Output of a DFT surrogate for known or invented materials (not calculations)

| Formula | Symmetry | Method | Long-wavelength refractive-index anisotropy |
|---|---|---|---|
| Cu3PaBr7 | Cm | ML-r2SCAN+rVV10 shifted to the HSE06 gap | 0.09 |
| ordered Ge12SiH13NO | P-1 | ML-r2SCAN+rVV10 shifted to the HSE06 gap | 0.26 |
| Rb2HgZn2Se4 | C2/m | ML-r2SCAN+rVV10 shifted to the HSE06 gap | 0.16 |
| K2ZrAs2S6 | P-3 | ML-r2SCAN+rVV10 shifted to the HSE06 gap | 0.4 |
| C12H14N2O3 | P2_1 | ML-r2SCAN+rVV10 shifted to the HSE06 gap | 0.20 |
| RbVS3 | P-1 | ML-r2SCAN+rVV10 shifted to the HSE06 gap | 0.8 |
| K4NiP2S8 | P-1 | ML-r2SCAN+rVV10 shifted to the HSE06 gap | 0.17 |
| CoAgS2O8 | Cc | ML-r2SCAN+U shifted to the HSE06 gap | 0.25 |